Estimated by a model fitted to DFT

The O_i-Sr_Ga associate in beta-Ga2O3 was studied in ML-predicted HSE06, where its binding energy (positive if they attract) (between neutral defects) equals 1.59 eV.